These calculated values have been blurred a little, so none is exact.

For a La–N defect pair (LaHf–NO) in hafnon (hafnium silicate), the (−/2−) charge transition level above the VBM at the approximate r2SCAN level of theory is 1.73 eV.
For a system consisting of a Sn–H defect pair (Sn$_{\mathrm{In}}$–H$_{\mathrm{i}}$) in InGaZnO$_{4}$ (IGZO) (P2/m, ordered arrangement of the alloy atoms) (remark: at or just beyond a band edge in HSE06), the approximate HSE06 (2+/0) charge transition level above the VBM is about 3.37 eV.
We report the approximate HSE06 (+/0) charge transition level above the VBM for a Si–Si defect pair (SiHf–SiHf) in HfZrO$_{4}$ (HZO) (Pc, ordered arrangement of the alloy atoms) as about 1.24 eV.
Question: For a F–Se defect pair (FS–SeS) in 2H-molybdenum disulfide (remark: F_S–Se_S(0) has its parts in two layers), what is the (+/0) charge transition level above the VBM in approximate HSE06? Answer: 0.24 eV.
Approximate r2SCAN puts the (0/2−) charge transition level above the VBM for an O–Si defect pair (OAs–SiAs) in zinc-blende gallium arsenide (remark: the host may rearrange around O_As–Si_As(-2)) at 1.1 eV.
Turning to Mg on Zn's site next to a vacancy of Zn in InGaZnO4 (P2/m, an ordered alloy) (remark: the host may rearrange around Mg_Zn–v_Zn(+1); a lower state of Mg_Zn–v_Zn(+1) may be missing), the approximate r2SCAN (+/2−) charge transition level above the VBM amounts to about 0.28 eV.
